| formula | symmetry | system | theory | remark | transition level above valence band (+1/0) [eV] |
|---|---|---|---|---|---|
| AgAsSe2 | I-42d | Ag_{i} | ML-HSE06 | further charges may be stable | 1.0 |
| ordered Hf0.75Zr0.25O2 | P-1 | V_{O} | ML-DD-RSH-CAM | further charges may be stable | 4.9 |
| ZrMgN2 | I41/amd | Nb_{Zr} | ML-r2SCAN with HSE06 band edges | further charges may be stable | 1.6 |
| Na8GeO6 | R-3 | Mg_{Na} | ML-HSE06 | further charges may be stable | 3.5 |
| ScBa2GeN | P21/m | Ge_{N} | ML-r2SCAN+rVV10 with HSE06 band edges | further charges may be stable | 0.2 |
| RaNH | I4mm | N_{i} | ML-r2SCAN+rVV10 with HSE06 band edges | further charges may be stable | 0.9 |
| Ba2FeWO6 | R-3m | interstitial Fe | ML-HSE06 | further charges may be stable | 1.9 |
| ordered AlSb0.5As0.5 | I-42d | Sb_{Al} | ML-r2SCAN+rVV10 with HSE06 band edges | further charges may be stable | 1.0 |
| hafnium oxide (HfO2) | Pnma | Nb_{Hf} | ML-HSE06 | further charges may be stable | 3.5 |
| ordered Ba0.5Sr0.5MgSSe | P212121 | V_{S} | ML-DD-RSH-CAM | further charges may be stable | 2.7 |
| Ag2ScInO4 | P-3m1 | S on O's site | ML-HSE06 | further charges may be stable | 0.1 |
| GaS | P63/mmc | Br on S's site | ML-HSE06 | further charges may be stable | 1.8 |
| Bi2Be4Mg2Te9 | R3m | Mn_{Bi} | ML-HSE06 | further charges may be stable | 0.0 |
| In2Sr2O5 | C2/m | Cu_{i} | ML-r2SCAN with HSE06 band edges | further charges may be stable | 3.0 |
| BaHfN2 | P4/nmm | S on N's site | ML-HSE06 | further charges may be stable | 2.3 |
| C3H9Br2N | P21/c | Br_{N} | ML-r2SCAN with HSE06 band edges | further charges may be stable | 1.5 |